These calculated values have been blurred a little, so none is exact.

Q: What is the approximate HSE06 E_mig along [0 0 1] for S migration by the vacancy mechanism in SiO2 (P3221, α-quartz, on O's site, paired with a vacancy of O, charge 0) (remark: At the highest saddle the closed shell isn't the lowest electronic state)? A: about 5.08 eV.
Next is migration of the Na interstitial in ordered crystalline InGaZnO4 (q = +1), where approximate HSE06 puts the E_mig along [0 1 0] at about 0.93 eV.
For migration of the Ta interstitial in bixbyite Y2O3 (q = +5) (remark: r2SCAN's barrier changed by -0.42 eV from the smaller supercell to the larger, so it may not be converged in the cell's size; In r2SCAN a form with the displaced host atom further from the guest, or the host further rearranged, lies up to 0.8 eV below the lowest compact form), the approximate HSE06 energy barrier for three-dimensional migration is 1.3 eV.
The value we adopt for the approximate r2SCAN energy barrier for three-dimensional migration of migration of the Sb interstitial in garnet Y3Al5O12 (q = +5) (remark: In r2SCAN a form with the displaced host atom further from the guest, or the host further rearranged, lies up to 0.6 eV below the lowest compact form) is about 2.7 eV.
Here the E_mig along [0 0 1] for migration of the B interstitial in ordered ferroelectric Hf0.5Zr0.5O2 (q = -1) is given by approximate r2SCAN as about 1.05 eV.
The approximate HSE06 functional places the energy barrier for three-dimensional migration for migration of the Ag interstitial in ordered zinc blende In0.5Ga0.5As (q = +1) at 0.42 eV.
At the approximate HSE06 level, the energy barrier for three-dimensional migration for Na migration by the interstitial mechanism in CdTe (F-43m, zinc-blende, charge +1) is about 0.8 eV.
Within the approximate HSE06 approximation, the energy barrier for migration within the (0 0 1) plane for migration of the Be interstitial in hexagonal La2O3 (q = +2) (remark: The lowest form's or the saddle's largest moves, in the smaller cell and then in HSE06, add up to over 0.8 Å, so HSE06's value is less sure) takes the value about 0.89 eV.
The predicted energy barrier for three-dimensional migration for F migration by the interstitial mechanism in GaSb (F-43m, zinc-blende, charge -1), using approximate HSE06, is about 0.48 eV.
Evaluating the energy barrier for three-dimensional migration for the Zr–vacancy pair moving on the Al sublattice in wurtzite AlN (q = -2) with approximate r2SCAN gives about 3.05 eV.
The approximate r2SCAN result for the E_mig along [0 0 1] of migration of the Pd interstitial in α-quartz GeO2 (q = 0) is 0.36 eV.
Applied to Li migration by the interstitial mechanism in Al2O3 (C2/m, θ-phase, charge +1), approximate r2SCAN gives the E_mig along [0 1 0] as 0.89 eV.
For the energy barrier for three-dimensional migration of the Mn–vacancy pair moving on the Ta sublattice in rock salt TaC (remark: The lowest form has the vacancy as far from the guest as the definition allows, so they may repel, and be kept together only by the definition), approximate r2SCAN yields about 4.7 eV.
